A fitted model's guesses for known or invented materials.

ML-r2SCAN predicts that CeSi3 (space group #63) has an estimated band gap of 0.00 eV.
ML-r2SCAN+rVV10 predicts that BaSrNb2Ag2Se8 (space group #8) has an estimated band gap of 1.13 eV.
ML-r2SCAN predicts that Cr5Ni6Ga (space group #71) has an estimated band gap of 0.00 eV.
ML-r2SCAN predicts that Na7NbO6 (space group P1) has an estimated band gap of 3.06 eV.
ML-r2SCAN gives BaAg5In2 (space group #71) an estimated band gap of 0.00 eV.
ML-r2SCAN predicts that IrPt2Zn8 (space group #72) has an estimated band gap of 0.00 eV.
ML-r2SCAN gives KTh2O2 (space group #139) an estimated band gap of 0.00 eV.
ML-r2SCAN gives Sc5Mo2Pt19 (space group #123) an estimated band gap of 0.00 eV.